# Properties predicted by machine learning for materials that may not exist (not simulated directly)

ML-DFT (r2SCAN) predicts that Sr<sub>4</sub>Sc<sub>4</sub>Te<sub>7</sub>SeF<sub>4</sub> [P4/mmm] (300 K) has a lattice contribution to thermal conductivity in the isotopically pure limit of 2.1 W/m-K.